Q: What does ML-r2SCAN meta-GGA give for AlGa3N4 (space group P3m1) (at 300 K)?
A: The isotopically pure lattice thermal conductivity is 175 W/(m K).

Task: estimate the ML-r2SCAN meta-GGA result for Na2O (space group P4/mnc).
Answer: hole mass 5.5 m_e

Task: estimate the ML-r2SCAN meta-GGA result for a LaIr2C2(001) slab (space group Fddd).
Answer: work function 3.21 eV

Q: What does ML-HSE06 hybrid DFT give for a-Si-Ta-La-O-N (cation ratio Si:Ta:La = 70:20:10, N/(N+O) = 0.07) (remark: a learned potential made the glass)?
A: The estimated gap with tail states is 4.46 eV.

Task: estimate the ML-r2SCAN+rVV10 result for a-TaTeOx (Ta:Te = 80:20) (remark: a learned potential made the glass).
Answer: density 7.08 g/cm³

Task: estimate the ML model of a dielectric-dependent hybrid+SOC result for the BaZr0.25Ti0.75O3/K0.5Na0.5NbO3 interface (substrate: LaScO3(001)) (remark: this method failed a lab check).
Answer: hole barrier from the first layer into the second -0.16 eV

Q: What does ML-r2SCAN meta-GGA give for MgPo (space group Fm-3m) (temperature: 300)?
A: The mean lattice thermal conductivity with one isotope of each element at 300 K by the Boltzmann equation in r2SCAN is 3.24 W/(m K).

Q: What does ML-r2SCAN+rVV10 give for Mo-terminated molybdenum monocarbide (0001) (tungsten carbide type) with a hafnium(0001) overlayer (remark: this method failed a lab check)?
A: The work of separation is 4.64 J/m².

Q: What does ML-r2SCAN meta-GGA give for the (12-32) surface of CaCu2SiS4 (space group R3m)?
A: The ionization energy is 4.72 eV.

Task: estimate the ML-r2SCAN meta-GGA result for an ErZr5Al3Hg3(0001) slab (space group P-3m1).
Answer: work function 3.58 eV

Q: What does an ML model of the study of adsorption in HSE06+D4 (starting from r2SCAN's structures) give for a VCr2Si(120) slab (space group Ama2)?
A: The adsorption energy of N by HSE06+D4 is -2.38 eV.

Task: estimate the ML-r2SCAN with HSE06 band edges result for silicon(001) with an YNi3 overlayer, with segregated As (remark: this method failed a lab check).
Answer: electron barrier 0.27 eV

Task: estimate the ML-r2SCAN meta-GGA result for the (101) surface of ZrTeCl2 (space group Pmma).
Answer: ionization energy 5.80 eV

Q: What does ML-HSE06 hybrid DFT give for Sc substituting for Ga (Sc_Ga) in Ag2GaAlS4 (space group I-4) (remark: further charges may be stable)?
A: The transition level above valence band (0/-1) is 2.73 eV.

Q: What does ML-r2SCAN meta-GGA give for PdS2 (space group I-42d)?
A: The static dielectric constant is 13.1.

Task: estimate the ML-r2SCAN meta-GGA result for the As_Nb + Nb_As antisite pair in TaNbSbAsO10 (space group P212121) (charge: 0).
Answer: energy to exchange two nearby atoms 0.74 eV